* Na1 Pr1 Te2 (space group I-42d, tetragonal), (110)-oriented surface: an ML model of the study of adsorption in HSE06+D4 (starting from r2SCAN's structures) adsorption energy of H by HSE06+D4 1.00 eV
* Li2S (space group P43212), (102) surface: ML-r²SCAN adsorption energy of CO by r2SCAN -0.35 eV